Estimates for ideal, clean interfaces

ruthenium (0001)/rhenium diboride (10−10) stack by estimated r2SCAN+rVV10 (remark: this method has passed no lab check, and failed one on pairs that react) → W_sep 5.26 J m⁻²
film of lithium peroxide (10-12) on mercuric iodide (001) by estimated r2SCAN+rVV10 → W_sep 0.39 J m⁻²